Values estimated by a neural network for materials that may not exist:

Crystal, Space group, System, Method, Remark, Result
MgB2–ZnO(0001) interface, -, -, ML-r2SCAN with HSE06 band edges, this method failed a lab check, Schottky barrier to the conduction band -0.55 eV
"Zn–Hf–B metallic glass (46 at.% Zn, 16 at.% Hf and 38 at.% B)", -, -, ML-r2SCAN meta-GGA, a learned potential made the glass, density (d) 8.49 g cm⁻³
trigonal ScTaPtO6, "P-31m, #162", -, ML-r2SCAN meta-GGA, without LO-TO splitting, top zone-centre optical mode 764 cm-1
triclinic C9H13N3O, "P-1, #2", -, ML-r2SCAN+rVV10, -, incompressibility 13.4 GPa
V2C on N-terminated diamond(001), -, -, ML-r2SCAN with HSE06 band edges, this method failed a lab check, Schottky barrier to the conduction band 3.37 eV
"a-Hf-Lu-O-N (cation ratio Hf:Lu = 72:28, N/(N+O) = 0.5)", -, -, ML-r2SCAN+rVV10, a learned potential made the glass, E 150 GPa
hexagonal Mg3Ta2Be3Nb6ZnSn9, "P63/mmc, #194", (0001) surface plane, ML-r2SCAN meta-GGA, -, adsorption energy E_ads of H at the r2SCAN level -0.71 eV
Sr2ZnIn8, P4/mmm, -, "ML-r2SCAN, quasi-harmonic to first order", -, average linear CTE at 300 K (r2SCAN) 22.1 ×10⁻⁶ K⁻¹